Estimates for ideal, clean interfaces

{"compound": "Bi3Se4(0001) [R-3m]/Ti3Al(10-10) [P6_3/mmc] junction", "method": "ML-r²SCAN+rVV10", "interfacial work of separation [J/m2]": 2.92}
{"compound": "TiGe2(001) [Fddd]/ScAlO3(110) [Pnma] junction", "method": "ML-r²SCAN+rVV10", "remark": "this method failed a lab check: work of separation", "interfacial work of separation [J/m2]": 1.66}
{"compound": "NbIr3(111) [Pm-3m]/Ru(10-11) [P6_3/mmc] junction", "method": "ML-r²SCAN+rVV10", "interfacial work of separation [J/m2]": 5.9}
{"compound": "CuMnAs(100) [P4/nmm]/Zr3AlN(010) [Cmcm] junction", "method": "ML-r²SCAN+rVV10", "interfacial work of separation [J/m2]": 3.17}
{"compound": "LaCu2(0001) [P6/mmm]/MgAg(110) [Pm-3m] junction", "method": "ML-r²SCAN+rVV10", "interfacial work of separation [J/m2]": 2.21}
{"compound": "Cs2Se3(010) [Cmc2_1]/NaCl(110) [Fm-3m] junction", "method": "ML-r²SCAN+rVV10", "interfacial work of separation [J/m2]": 0.26}
{"compound": "Sb2Se3(100) [Pnma]/LaCuOSe(102) [P4/nmm] junction", "method": "ML-r²SCAN+rVV10", "interfacial work of separation [J/m2]": 0.52}
{"compound": "I4/mcm Co2B(211) on Fm-3m Au(111)", "method": "ML-r²SCAN+rVV10", "interfacial work of separation [J/m2]": 2.91}
{"compound": "NaScO2(0001) [R-3m]/Be2C(111) [Fm-3m] junction", "method": "ML-r²SCAN+rVV10", "interfacial work of separation [J/m2]": 0.36}
{"compound": "TaB(010) [Cmcm]/W(110) [Im-3m] junction", "method": "ML-r²SCAN+rVV10", "interfacial work of separation [J/m2]": 6.38}
{"compound": "SiTe2(0001) [P-3m1]/BAs(111)B [F-43m] junction", "method": "ML-r²SCAN+rVV10", "remark": "this method failed a lab check: work of separation", "interfacial work of separation [J/m2]": 1.03}
{"compound": "C2/m Nb2Se(100) on P42/mnm MnF2(100)", "method": "ML-r²SCAN+rVV10", "remark": "this method failed a lab check: work of separation", "interfacial work of separation [J/m2]": 1.11}
{"compound": "BaZnF4(010) [Cmc2_1]/MnF2(100) [P4_2/mnm] junction", "method": "ML-r²SCAN+rVV10", "interfacial work of separation [J/m2]": 0.53}
{"compound": "Hf3AlN(021) [Cmcm]/Ta2N(10-10) [P-31m] junction", "method": "ML-r²SCAN+rVV10", "interfacial work of separation [J/m2]": 3.98}
{"compound": "TiIr3(100) [Pm-3m]/CoAl(110) [Pm-3m] junction", "method": "ML-r²SCAN+rVV10", "interfacial work of separation [J/m2]": 5.22}
{"compound": "I4/mmm Pt2Si(101) on F-43m BeS(100)", "method": "ML-r²SCAN+rVV10", "remark": "this method failed a lab check: work of separation", "interfacial work of separation [J/m2]": 1.29}
{"compound": "YNi2(100) [Fd-3m]/Cs2PbCl6(100) [Fm-3m] junction", "method": "ML-r²SCAN+rVV10", "remark": "this method failed a lab check: work of separation", "interfacial work of separation [J/m2]": 2.55}
{"compound": "TaSb2(001) [C2/m]/LiCoO2(10-14) [R-3m] junction", "method": "ML-r²SCAN+rVV10", "remark": "this method failed a lab check: work of separation", "interfacial work of separation [J/m2]": 2.28}
{"compound": "I4/mcm Ir3Si(001) on I41/a CaWO4(001)", "method": "ML-r²SCAN+rVV10", "remark": "this method failed a lab check: work of separation", "interfacial work of separation [J/m2]": 1.11}
{"compound": "P-3m1 Ag2F(01-11) on P-62m Pd2Si(11-21)", "method": "ML-r²SCAN+rVV10", "interfacial work of separation [J/m2]": 1.79}
{"compound": "V(110) coating on BaO-terminated cubic perovskite-type BaTiO3(001)", "method": "ML-r²SCAN+rVV10", "remark": "this method failed a lab check: a work of adhesion's change between two substrates", "interfacial work of separation [J/m2]": 1.23}
{"compound": "LaInO3(100) [Pnma]/WSe2(0001) [P6_3/mmc] junction", "method": "ML-r²SCAN+rVV10", "interfacial work of separation [J/m2]": 0.44}
{"compound": "Sc2C(0001) [P-3m1]/Al(100) [Fm-3m] junction", "method": "ML-r²SCAN+rVV10", "interfacial work of separation [J/m2]": 2.87}
{"compound": "MoP(10-10) [P-6m2]/HfRu(100) [Pm-3m] junction", "method": "ML-r²SCAN+rVV10", "interfacial work of separation [J/m2]": 5.12}